Approximate values from a learned model for real and hypothetical materials (not calculations)

ML-HSE06 run on Na2In2TeS6 (C2/m), neutral S vacancy, S-rich finished: defect formation enthalpy ΔH_f = 1.62 eV
ML-HSE06 + spin-orbit coupling run on junction between AlSb and In₀.₈₁₂₅Ga₀.₁₈₇₅As₀.₅P₀.₅, (001) orientation, at the in-plane lattice constant of GaAs (remark: this method failed a lab check) finished: hole barrier from AlSb into In₀.₈₁₂₅Ga₀.₁₈₇₅As₀.₅P₀.₅ = 0.72 eV
ML-r2SCAN+rVV10 with HSE06 band edges run on AlGaAs₂(100) (P-4m2) [zincblende (110)]/InNbO₄(110) (P2/c) interface finished: hole barrier from AlGaAs₂ into InNbO₄ = 3.38 eV
ML-r2SCAN+rVV10 with HSE06 band edges run on BaTe₂(112) (I4/mcm)/InSe(0001) (R3m) interface, lattice match 2 finished: hole barrier from BaTe₂ into InSe = 1.36 eV
ML-r²SCAN run on ZrSiO4 (I41/amd), neutral Zr vacancy, Zr-rich finished: defect formation enthalpy ΔH_f = 16.49 eV
ML-HSE06 on a learned potential's paths run on Na6Bi2P2Se11 (P63mc), Se migration by the interstitial mechanism, path: the easiest finished: diffusion energy barrier = 0.54 eV
ML-r²SCAN run on La₂Zn₅Ge(133) surface (Cmcm, orthorhombic) finished: E_surf = 1.12 J m-2
ML-r2SCAN with HSE06 band edges run on aluminium phosphide (F-43m, cubic), O dopant on a P site (remark: further charges may be stable) finished: acceptor level (0/-) above E_v = 2.03 eV
ML-r2SCAN with HSE06's shift run on amorphous La8Te92 (remark: a learned potential made the glass; this method failed a lab check) finished: estimated Tauc band gap = 0.60 eV
ML-r²SCAN run on BaPd4Sb2 (Cmmm) finished: unscreened plasma frequency = 4.31 eV
ML-r2SCAN+rVV10 run on amorphous Sn33S27Ga21Al19 oxide (remark: a learned potential made the glass) finished: density ρ = 4.49 g cm⁻³
ML-r2SCAN+U run on CaAgMo2Au12 (P-1) (remark: without LO-TO splitting) finished: highest Γ-point phonon frequency = 207 cm-1